Machine-learning estimates, not calculations

Within ML-estimated HSE06, a complex of interstitial Li and one Fe atom in an interstitial position at nearest-neighbour separation in wurtzite ZnO (P63mc) (remark: shallow levels aren't counted) is found to have a transition level above valence band (+2/+1) of 2 eV.
Within ML-estimated HSE06, the La_Si-Ta_Si complex in Si2N2O (Cmc21) is found to have a charge-conserving binding energy for La_Si(+1) + Ta_Si(+1) → La_Si–Ta_Si(+2) of 0.22 eV.
The Ge_Ga substitutional defect immediately neighbouring a single Mn atom replacing Ga in wurtzite GaN (P63mc) was studied in ML-predicted HSE06 (remark: shallow levels aren't counted), where its transition level above valence band (+1/0) equals 1.17 eV.
Within ML-estimated HSE06, In on the Hf sublattice as a nearest neighbour of Be substituting for Hf in monoclinic HfO2 is found to have a binding energy for all-neutral constituents of 1.25 eV.
Within estimated HSE06, Ca(C) diffusing via V(C) carrying total charge -4 in SiC (F-43m) (3C) is found to have a rate-limiting migration barrier of 4.8 eV.
P at a site normally held by O in the first coordination shell of a single Sn atom replacing Si in α-quartz SiO2 was studied in surrogate HSE06 (remark: shallow levels aren't counted), where its transition level above valence band (+3/+2) equals 1.3 eV.
Within ML-HSE06, interstitial K next to an O interstitial in β-Si3N4 is found to have a complex binding energy, K_i(+1) + O_i(0) → K_i–O_i(+1) of 0.62 eV.
Within ML-predicted HSE06, the nearest-neighbour pair of Hf at a site normally held by B and the K interstitial in bulk hexagonal BN is found to have a binding energy associated with Hf_B(+1) + K_i(+1) → Hf_B–K_i(+2) of -0.32 eV.
Within surrogate HSE06, the 1NN complex of the N_O substitutional defect with W on the Y sublattice in bixbyite Y2O3 is found to have a stabilization energy of the pair in N_O(0) + W_Y(+3) → N_O–W_Y(+3) of 0.85 eV.
Within estimated HSE06, the 1NN complex of a single Mg atom replacing La with the Y_La substitutional defect in hexagonal La2O3 (P-3m1) is found to have a neutral complex dissociation energy of 0.14 eV.
The nearest-neighbour configuration of Zr at a site normally held by Hf and a single Zr atom replacing Si in HfSiO4 (I41/amd) was studied in estimated HSE06, where its binding energy (positive if they attract) (Zr_Hf(-1) + Zr_Si(-1) → Zr_Hf–Zr_Si(-2)) equals 0.38 eV.
Mobile interstitial N carrying total charge -1 in Cu2O (Pn-3m) (cuprite) was studied in surrogate r2SCAN, where its migration barrier equals 0.95 eV.